Machine-learning estimates, not calculations

Calculations on P63/mcm Ti5Si3(10-10) on Pm-3n Nb3Sn(110) with ML-predicted r2SCAN+rVV10 yield an interfacial work of separation of 5.3 J m-2. Calculations on Pm-3n Mo3Si(100) on P63/mmc WSe2(0001) with ML-predicted r2SCAN+rVV10 (remark: this method failed a lab check: work of separation) yield an interfacial work of separation of 0.9 J m-2. With ML-predicted r2SCAN+rVV10, we obtain for tetragonal CoPt(001)/cubic SrPd2(110) an interfacial work of separation of 3.2 J m-2. Calculations on hexagonal Nb2AlC(0001)/tetragonal CuGaSe2(101) with ML-predicted r2SCAN+rVV10 (remark: this method failed a lab check: work of separation) yield an interfacial work of separation of 2.9 J m-2. Calculations on orthorhombic OsSb2(101)/cubic CdTe(100) with ML-predicted r2SCAN+rVV10 yield an interfacial work of separation of 0.9 J m-2. Calculations on hexagonal Be(0001)/cubic GaAs(110) with ML-predicted r2SCAN+rVV10 (remark: this method failed a lab check: work of separation) yield an interfacial work of separation of 1.3 J m-2. Calculations on orthorhombic Y4C5(010)/cubic Ba3SnO(100) with ML-predicted r2SCAN+rVV10 yield an interfacial work of separation of 1.6 J m-2. Calculations on TiN(001)/orthorhombic perovskite-structured CaSnO3(001) with ML-predicted r2SCAN+rVV10 (remark: this method failed a lab check: a work of adhesion's change between two substrates) yield an interfacial work of separation of 2 J m-2.